A fitted model's guesses for materials that may not exist (not first-principles results).

## Pm-3m CsAu(110) on C2/c SrGeO3(10-1)
ML-r2SCAN+rVV10 with HSE06 band edges results
valence band discontinuity ΔEv (positive if higher in CsAu): 3.52 eV

## P42/mnm MgF2(100) on P-4m2 Ga2AsP(100) [zincblende (110)]
ML-r2SCAN+rVV10 with HSE06 band edges results
valence band discontinuity ΔEv (positive if higher in MgF2): -6.50 eV

## I-42d AgInSe2(101) on Cmc21 Sr2Nb2O7(010)
ML-r2SCAN+rVV10 with HSE06 band edges results
valence band discontinuity ΔEv (positive if higher in AgInSe2): 2.35 eV

## beryllium selenide (110) on platinum(II) sulfide (101)
ML-r2SCAN+rVV10 with HSE06 band edges results
valence band discontinuity ΔEv (positive if higher in BeSe): -0.54 eV